Approximate values from a learned model for possibly hypothetical materials (not first-principles results)

Ba2Sr2MgHgO6 (space group C2/c), (010) surface by ML-r²SCAN+rVV10 -> ionization potential 3.57 eV
Ca1 La2 O6 Pt1 (space group Cmce), (100) surface plane by ML-r2SCAN -> ionization potential 4.43 eV
ordered ZnTe<sub>0.5</sub>Se<sub>0.5</sub> (space group R3m), (11-20) surface plane by ML-r2SCAN -> ionization potential 5.55 eV
Cr1 O5 Ti1 Y1 (space group Pbam), (010) surface plane by ML-r2SCAN -> ionization potential 5.39 eV
CdAlSiAs3 (space group P31), (10-10) surface by ML-r2SCAN -> ionization potential 5.29 eV
CeHgS3 (space group P-1), (01-2) surface by ML-r²SCAN+rVV10 -> ionization potential 6.09 eV
Ca2 Cr6 S12 Sr1 (space group Imma), (011) surface plane by ML-r2SCAN -> ionization potential 4.75 eV
Gd1 K3 Nb2 O8 (space group P-3m1), (01-11) surface plane by ML-r2SCAN -> ionization potential 5.29 eV
O3 Sn2 Sr1 (space group P-3m1), (10-12) surface plane by ML-r2SCAN -> ionization potential 4.27 eV
SrMgF4 (space group Cmc21), (010) surface by ML-r2SCAN -> ionization potential 8.64 eV
K3 Na2 O50 Pa6 Sr10 Ta9 (space group P3m1), (0001) surface plane by ML-PBEsol -> ionization potential 5.21 eV
Ag1 In2 S2 Sb1 (space group I-4m2), (116) surface plane by ML-r2SCAN -> ionization potential 5.23 eV
Al2 Cu1 N4 P1 (space group Pmn2<sub>1</sub>), (210) surface plane by ML-r²SCAN+rVV10 -> ionization potential 4.64 eV
Li1 Te2 Tl1 (space group Pmc2<sub>1</sub>), (010) surface plane by ML-r²SCAN+rVV10 -> ionization potential 5.41 eV
Ba6 Hf2 Hg3 Se19 Zn6 (space group P-1), (2-10) surface plane by ML-r²SCAN+rVV10 -> ionization potential 5.23 eV
I4 Ta1 W1 (space group Cmc2<sub>1</sub>), (100) surface plane by ML-r2SCAN -> ionization potential 5.11 eV
calcium disulphide (CaS<sub>2</sub>) (space group P2<sub>1</sub>/c), (001) surface plane by ML-r2SCAN -> ionization potential 5.28 eV
Ag1 In2 Na1 S4 (space group Imma), (011) surface plane by ML-r²SCAN+rVV10 -> ionization potential 5.03 eV
Ba1 La2 O8 Sr1 Y2 (space group R-3m), (01-15) surface plane by ML-r²SCAN+rVV10 -> ionization potential 4.59 eV
rhenium(IV) bromide (ReBr<sub>4</sub>) (space group C2/m), (001) surface plane by ML-r²SCAN+D4 -> ionization potential 6.33 eV
Al2 Ba1 Te4 (space group P2/m), (012) surface plane by ML-r²SCAN+rVV10 -> ionization potential 5.38 eV
Cs1 Sc3 Te5 (space group Pnma), (011) surface plane by ML-r2SCAN -> ionization potential 4.28 eV
Mg2Se3O8 (space group C2/c), (010) surface by ML-r2SCAN -> ionization potential 6.98 eV
K2 Sn1 Te2 (space group Cmc2<sub>1</sub>), (010) surface plane by ML-r2SCAN -> ionization potential 3.80 eV
Ag1 Cu1 S4 Ti1 Zn1 (space group P2<sub>1</sub>/c), (001) surface plane by ML-r2SCAN -> ionization potential 5.66 eV
Bi2 In1 S12 Tl5 (space group C2/c), (11-1) surface plane by ML-r2SCAN -> ionization potential 5.24 eV
Tl2Co5O10 (space group P-1), (001) surface by ML-r2SCAN -> ionization potential 4.61 eV
phosphorus(III) oxide (P<sub>2</sub>O<sub>3</sub>) (space group P2<sub>1</sub>/c), (010) surface plane by ML-r²SCAN+rVV10 -> ionization potential 6.23 eV
Li1 O4 Rb2 V1 (space group Cmc2<sub>1</sub>), (110) surface plane by ML-r2SCAN -> ionization potential 4.97 eV
Ba3 Fe1 Ga1 O8 Ti1 (space group P-4), (001) surface plane by ML-r²SCAN+U+rVV10 -> ionization potential 4.06 eV
CdInAsS (space group R3m), (11-20) surface by ML-r2SCAN -> ionization potential 5.47 eV
K1 Lu1 Po2 (space group P6<sub>3</sub>/mmc), (10-11) surface plane by ML-r²SCAN+rVV10 -> ionization potential 4.16 eV